ML estimates for real and hypothetical materials (not calculations):

Task: estimate the ML-r2SCAN+U result for PtTiMg₂O₆ (space group R3) (evaluated at temperature T = 300 K).
Answer: lattice thermal conductivity κ_L for 100 nm grains 7.2 W m⁻¹ K⁻¹

Task: estimate the ML-r2SCAN result for InZrLa₂O (space group P4/mmm).
Answer: luminous transmittance T_lum for a 10 nm thin film 25.1 %

Task: estimate the ML-r2SCAN+rVV10 result for LuMg(111) (Pm-3m)/Ga₄GeO₈(20-1) (C2/m).
Answer: closest atomic contact across the interface 1.98 Å

Q: What does ML-r2SCAN with HSE06 band edges give for F on S's site in InPS4 (space group I-4) (in the growth that favours it most) (remark: further charges may be stable)?
A: The ΔE_f(q = +1) with the Fermi energy at the VBM is -0.42 eV.